Estimates, from a fitted model

compound | ML-estimated Hill shear modulus [GPa]
Nb₀.₈₃Ti₀.₁₇FeSb is 85
Ti₂AlLu (space group P6₃/mmc, #194) is 45.7
Ca₂GeK₂O₅ (space group Imm2, #44) is 33.1
ZrMoAu is 70
Zn₂GeS₄ is 26.6
Mg₂.₇Bi₀.₉₉₅Cd₀.₃Sb₀.₉₉₅Te₀.₀₁ is 15.6
LiTe₃I₁₃ is 6.0
Mo₂₁Rb₄Se₂₅ is 18.2
VRhP is 99
CrTa₀.₁Nb₀.₉O₄ is 103
LiScF₄ is 37.1
NbTiPd₀.₇V₀.₃ is 61
Nb₆Zn₃B₁₃N₅ is 160
Sm₂SrGa₂O₇ is 83
Gd2CaCl4SBr2 is 16.9
Zn₂Sn is 25.6